Estimates for ideal, clean interfaces

[surrogate r²SCAN+rVV10] Cmcm CaAg(111) on P-3m1 Ta2C(01-11): interfacial work of separation = 2.1 J m-2
[surrogate r²SCAN+rVV10] NaScO2(0001)/Si3Ge(110) [diamond structure (100)]: interfacial work of separation = 1.6 J m-2
[surrogate r²SCAN+rVV10] P4/mmm PdHg(101) on P3121 IrGe4(10-11): interfacial work of separation = 1.8 J m-2
[surrogate r²SCAN+rVV10] P21/m Nb2Se3(10-1) on P-4m2 InGaP2(100) [zincblende (110)] (remark: this method failed a lab check: work of separation): interfacial work of separation = 0.4 J m-2
[surrogate r²SCAN+rVV10] Nb(110)/ScAlO3(100) (remark: this method failed a lab check: work of separation): interfacial work of separation = 2.1 J m-2
[surrogate r²SCAN+rVV10] TaSi2(10-10)/PdTe(10-10): interfacial work of separation = 2.1 J m-2
[surrogate r²SCAN+rVV10] Fm-3m PrH2(110) on P63/mmc AuSn(0001): interfacial work of separation = 1.9 J m-2
[surrogate r²SCAN+rVV10] P21/m HfSe3(001) on R-3m B6O(0001): interfacial work of separation = 1.2 J m-2
[surrogate r²SCAN+rVV10] LiI(111)/KSmS2(10-11): interfacial work of separation = 0.5 J m-2
[surrogate r²SCAN+rVV10] Rh(111)/YAlO3(001) interface (remark: this method failed a lab check: a work of adhesion's change between two substrates): interfacial work of separation = 1.7 J m-2
[surrogate r²SCAN+rVV10] Ti3InN(111)/TiB2(0001): interfacial work of separation = 6.6 J m-2
[surrogate r²SCAN+rVV10] WN(10-10)/K2Te(111) (remark: this method failed a lab check: work of separation): interfacial work of separation = 0.4 J m-2
[surrogate r²SCAN+rVV10] PrPt2(110)/KHgF3(110) (remark: this method failed a lab check: work of separation): interfacial work of separation = 3.2 J m-2
[surrogate r²SCAN+rVV10] Ti(0001)/CsPbCl3(110) (remark: this method failed a lab check: work of separation): interfacial work of separation = 1.8 J m-2
[surrogate r²SCAN+rVV10] I-43d Y2C3(100) on Fm-3m NaCl(100) (remark: this method failed a lab check: work of separation): interfacial work of separation = 0.5 J m-2
[surrogate r²SCAN+rVV10] Mo(110)/cubic GeTe(110) (remark: this method failed a lab check: work of separation): interfacial work of separation = 2.5 J m-2
[surrogate r²SCAN+rVV10] ThSe(100)/Ir4Si5(001): interfacial work of separation = 2.1 J m-2
[surrogate r²SCAN+rVV10] PdGa(110)/Nb2GaC(10-10): interfacial work of separation = 2.3 J m-2
[surrogate r²SCAN+rVV10] Ta2Si(112)/TaRu(110): interfacial work of separation = 4.7 J m-2
[surrogate r²SCAN+rVV10] P-6m2 NbN(10-10) on I-42m V3S(110): interfacial work of separation = 3.5 J m-2
[surrogate r²SCAN+rVV10] Bi2GeTe4(0001)/NaNO3(0001): interfacial work of separation = 0.2 J m-2
[surrogate r²SCAN+rVV10] Bi(0001)/BeO(10-10) (remark: this method failed a lab check: work of separation): interfacial work of separation = 0.4 J m-2
[surrogate r²SCAN+rVV10] TaP(101)/BaH2(001) (remark: this method failed a lab check: work of separation): interfacial work of separation = 1 J m-2
[surrogate r²SCAN+rVV10] P3121 AlPO4(0001) on Fm-3m K2Te(111): interfacial work of separation = 1.1 J m-2